Estimated by a model fitted to DFT

| Compound | Theory | Remark | Work of separation [J/m²] |
|---|---|---|---|
| BaTiF6(11-20) (R-3m) covered by Al(110) (Fm-3m) | ML-predicted r2SCAN+rVV10 | this method failed a lab check: work of separation | 0.47 |
| Fm-3m Pt(100) on Fm-3m CoSi2(111) | ML-predicted r2SCAN+rVV10 | - | 4.53 |
| Au(111)/ZrSi(111) (FeB structure) | ML-predicted r2SCAN+rVV10 | this method has passed no lab check, and failed one on pairs that react | 2.77 |
| Co(0001)/HfSiO4(101) (zircon structure) | ML-predicted r2SCAN+rVV10 | this method failed a lab check: a work of adhesion's change between two substrates | 1.33 |
| Mo(110)/KCl(110) (rock salt structure) | ML-predicted r2SCAN+rVV10 | this method failed a lab check: a work of adhesion's change between two substrates | 0.6 |
| MoC(11-20) (P-6m2) covered by Ir(110) (Fm-3m) | ML-predicted r2SCAN+rVV10 | - | 5.52 |
| Pm-3m HfIr3(111) on Fm-3m Cs2GeF6(111) | ML-predicted r2SCAN+rVV10 | this method failed a lab check: work of separation | 0.53 |
| Fm-3m TbAs(100) on P63/mmc Be(0001) | ML-predicted r2SCAN+rVV10 | - | 1.41 |
| Na(110) on W-ended W2B(001) (CuAl2 structure) | ML-predicted r2SCAN+rVV10 | this method has passed no lab check, and failed one on pairs that react | 1.65 |
| Fm-3m YB12(111) on P-3m1 Ta2C(0001) | ML-predicted r2SCAN+rVV10 | - | 8.15 |
| BaS3(100) (P-421m) covered by Ru(0001) (P63/mmc) | ML-predicted r2SCAN+rVV10 | this method failed a lab check: work of separation | 2.86 |
| I4/mmm Rb2HgO2(101) on F-43m AlP(100) | ML-predicted r2SCAN+rVV10 | - | 1.07 |
| BaSnF6(11-20) (R-3) covered by Na2Te(111) (Fm-3m) | ML-predicted r2SCAN+rVV10 | - | 0.42 |
| Hf2Si(211) (I4/mcm) covered by V(100) (Im-3m) | ML-predicted r2SCAN+rVV10 | - | 4.01 |
| CuGaSe2(101) (I-42d) covered by SrZn2As2(10-11) (P-3m1) | ML-predicted r2SCAN+rVV10 | - | 0.61 |
| Pnma Sb2Se3(100) on Pnma SrSnO3(010) | ML-predicted r2SCAN+rVV10 | - | 0.65 |